According to ML-DFT-HSE06, Si0.85Mg0.15O1.561N0.193 glass (remark: a learned potential made the glass) has a predicted gap with tail states of 4.97 eV.
At the ML-DFT-HSE06 level, amorphous As84La16 oxide (remark: a learned potential made the glass) shows a predicted gap with tail states of 4.54 eV.